# Properties predicted by machine learning

Q: What does an ML model of the study of a defect (r2SCAN+rVV10, against HSE06's band edges) give for Ho on In's site in SrIn2As2 (P63/mmc) (remark: further charges may be stable)?
A: The defect's formation energy in mid-gap, under the growth that favours it is 1.16 eV.

Task: estimate the ML-HSE06 with spin–orbit coupling result for the interface of Si1−xGex (x = 0.9375) with Si1−xGex (x = 0.15625) (substrate: Si0.5Ge0.5(001)) (remark: this method failed a lab check).
Answer: electron barrier from the first layer into the second -0.54 eV